# Neural-network predictions for possibly hypothetical materials (not simulated directly)

| compound | space group | theory | result |
|---|---|---|---|
| MgCoGa | Imma | ML-r2SCAN | bulk modulus 101 GPa |
| Ni1 Sr3 Zn2 | Pnma | ML-r2SCAN | lowest plasmon frequency 9 eV |
| Am1 F8 Sr2 | C2/m | ML-r2SCAN shifted to the HSE06 gap | absorption threshold for vertical transitions at α = 10 μm⁻¹ 5.4 eV |
| Bi1 Cu1 Hf2 | P2_1/m | ML-r2SCAN | imaginary dielectric function ε_2 (interband only) at 0.75 eV 27 |